Surrogate-model predictions

Crystal & Functional & Remark & W$_{sep}$ [J/m2] \\
\hline
Gd$_{2}$BiO$_{2}$ (001) grown on ThNi$_{2}$ (10$\bar{1}$1) & ML-r2SCAN+rVV10 & - & 2.38 \\
Ta$_{3}$B$_{2}$ (100) grown on ZrB$_{2}$ (10$\bar{1}$1) & ML-r2SCAN+rVV10 & - & 4.28 \\
Ti$_{4}$O$_{5}$ (100) grown on tetragonal YSi$_{2}$ (103) & ML-r2SCAN+rVV10 & - & 1.9 \\
V (110) deposited on C49-structured HfSi$_{2}$ (111) & ML-r2SCAN+rVV10 & this method has passed no lab check, and failed one on pairs that react & 4.55 \\
TaSi$_{2}$ (0001) grown on Mo$_{5}$Si$_{3}$ (110) & ML-r2SCAN+rVV10 & - & 4.48 \\
LaPd$_{3}$ (100) grown on YSF (10$\bar{1}$0) & ML-r2SCAN+rVV10 & this method failed a lab check: work of separation & 0.93 \\
I4/mcm Ta5Ge3(110) on F-43m ScPtSb(110) & ML-r2SCAN+rVV10 & this method failed a lab check: work of separation & 2.92 \\
Ni$_{3}$N (0001) grown on CdAs$_{2}$ (100) & ML-r2SCAN+rVV10 & this method failed a lab check: work of separation & 2.39 \\
K$_{2}$O (111) grown on Ba$_{2}$PCl (0001) & ML-r2SCAN+rVV10 & - & 0.29 \\
hexagonal Co (0001) grown on ZrRu (111) & ML-r2SCAN+rVV10 & - & 3.89 \\
LaPd$_{3}$ (110) grown on SrPd$_{5}$ (10$\bar{1}$0) & ML-r2SCAN+rVV10 & - & 3.2 \\
Pm-3m PrCd(100) on Pnma AlO2H(100) & ML-r2SCAN+rVV10 & this method failed a lab check: work of separation & 0.74 \\
P6/mmm VB2(10-11) on F-43m CdS(111)A & ML-r2SCAN+rVV10 & this method failed a lab check: work of separation & 1.22 \\
Y$_{3}$Ge$_{5}$ (001) grown on Cu (100) & ML-r2SCAN+rVV10 & - & 2.3 \\
K (100) grown on PdGa (100) & ML-r2SCAN+rVV10 & - & 1.12 \\
P4mm BaTiO3(100) on Pa-3 MgSe2(100) & ML-r2SCAN+rVV10 & - & 0.71 \\